Throughout this document, values are a machine-learned model's estimates of what the named functional would produce, not calculations or measurements. Some random noise has been added.

Next is an interstitial Cl atom where Ga2O3 meets Si3Ge(001) (remark: an idealized interface; a learned potential made the glass), where surrogate DFT (r2SCAN) puts the segregation energy (negative when the best interface site is more stable than a site inside the semiconductor) at -2.59 eV.
The solute segregation energy (energy with the dopant at its preferred interface site less that with it in the semiconductor) for the Zr_i defect where Zn (hcp) meets Si(111) (remark: an idealized interface), according to surrogate DFT (r2SCAN), is about -2.4 eV.
This section concerns one Zr atom in an interstitial position at an interface site in the ZrPt3 (relaxed from COD 1522858)/SiGe(110) stack (remark: an idealized interface), whose interfacial dopant segregation energy in surrogate DFT (r2SCAN) is about -2.1 eV.
Using surrogate DFT (r2SCAN), we find that the interface segregation energy (referenced to the dopant inside the semiconductor, negative if the best interface site attracts it) for an interface between Hf0.9Si0.1O1.45N0.36 and SiGe(100) containing Bi on a host lattice site (remark: an idealized interface; a learned potential made the glass) is -0.6 eV.
In the case of the Au_i defect at the plane of contact between Ru2Si (Co2Si type) and SiGe(100) (remark: an idealized interface), the solute segregation energy (energy with the dopant at its preferred interface site less that with it in the semiconductor) from surrogate DFT (r2SCAN) is -2.06 eV.
Q: What is the surrogate DFT (r2SCAN) energy of segregation (dopant at the optimal interface site minus dopant in the semiconductor) for an extra Cl atom between lattice sites sitting between the Cu film and the Si(100) surface (remark: an idealized interface)? A: about -2.08 eV.
For reference, the surrogate DFT (r2SCAN) interfacial segregation energy (energy at the preferred interface site, taking the semiconductor interior as zero) for Li at an interstitial site at the boundary between Si(111) and a film of YGe (CrB type) (remark: an idealized interface) is -0.47 eV.
